These calculated values have been blurred a little, so none is exact

We ran approximate HSE06 on the Si-vacancy pair ($\mathrm{Si_{Hf}}$–$\mathrm{V_{O}}$) in monoclinic HfO$_2$ [P2$_1$/c] and found that its binding energy of the complex (($\mathrm{Si_{Hf}}$–$\mathrm{V_{O}}$)$^{-}$ formed from $\mathrm{Si_{Hf}}^{-}$ + $\mathrm{V_{O}}^{0}$, energy cost of separating the pair) is 1.42 eV.
We ran approximate HSE06 on a vacancy of Al next to interstitial H in theta-Al2O3 [C2/m] and found that its binding energy of the complex (($\mathrm{V_{Al}}$–$\mathrm{H_{i}}$)$^{+}$ formed from $\mathrm{V_{Al}}^{0}$ + $\mathrm{H_{i}}^{+}$, energy cost of separating the pair) is 0.75 eV.
We ran approximate HSE06 on the C-O pair ($\mathrm{C_{i}}$–$\mathrm{O_{i}}$) in 4H-SiC and found that its binding energy of the complex (($\mathrm{C_{i}}$–$\mathrm{O_{i}}$)$^{0}$ formed from $\mathrm{C_{i}}^{0}$ + $\mathrm{O_{i}}^{0}$, energy cost of separating the pair) is 2.78 eV.
We ran approximate HSE06 on the B-N pair ($\mathrm{B_{N}}$–$\mathrm{N_{B}}$) in h-BN [P6$_3$/mmc] and found that its binding energy of the complex (E$_F$ at midgap, energy cost of separating the pair) is 7.2 eV.